Machine-learning estimates, not calculations

a hexagonal LiPd(101̄1)/tetragonal WSi₂(101) junction was studied in ML-r2SCAN+rVV10, where its work of separation equals 2.85 J/m².
Within ML-r2SCAN+rVV10, an orthorhombic Ca₃SiO(110)/cubic CeO₂(111) junction is found to have a work of separation of 1.5 J/m².